Machine-learned estimates follow: all values approximate what the named method would give, and none is a calculation or measurement. Some random noise has been added.

Here the binding energy Eb (neutral defects, energy cost of separating the pair) for a vacancy of O next to Co on Cu's site in Cu2O (Pn-3m) is given by ML-estimated HSE as 0.78 eV.
Turning to a vacancy of Ga next to Te on O's site in InGaZnO4 (P2/m, an ordered alloy), the ML-estimated HSE binding energy of the complex (neutral defects, energy released on pairing) amounts to 5.60 eV.
The ML-estimated HSE result for the pairing energy (positive means attraction) for neutral pair from neutral constituents of a nitrogen dopant on an oxygen site paired with molybdenum in an interstitial position in anatase (TiO2) is about 3.28 eV.
We report the ML-estimated HSE binding energy (positive if they attract) (between neutral defects) for a S–Ag defect pair (S_As–Agᵢ) in zinc blende gallium arsenide as 0.1 eV.
The pair binding energy (neutral defects, energy released on pairing) that ML-estimated HSE assigns to a vacancy of W next to interstitial Ta in 2H-WS2 (P63/mmc) is 6.9 eV.
